These calculated values have been blurred a little, so none is exact.

System: a substitutional Ga impurity (Ge or Si site) at the Si0.75Ge0.25-on-Si(110) interface (1.19×10¹⁴ cm⁻²) (remark: the alloy is an ordered stand-in); functional: approximate r²SCAN; energy change on moving the impurity from bulk silicon to the interface: -0.2 eV.
Applied to As for Ge in the film (site 17, with 5 Ti, 1 Ge and 3 Si as neighbours) at a contact of amorphous Ti0.50(Si,Ge)0.50 on Si0.5Ge0.5, wide sample 3, approximate r2SCAN (VASP, unrelaxed) gives the ΔSBH for electrons as about 0.14 eV.
With the approximate HSE06 functional, the binding energy of the complex (positive = bound) for neutral defects for a defect pair of Ti on the Ga site and Cl on the O site in β-gallium oxide works out to 0.07 eV.
Approximate HSE06 predicts the metastable (0/-1) charge transition level below the CBM for a defect pair of Ti on the Hf site and Sr on the Hf site in orthorhombic hafnium oxide (Pca21) (remark: the host may rearrange around Sr_Hf–Ti_Hf(0)) to be 4.34 eV.
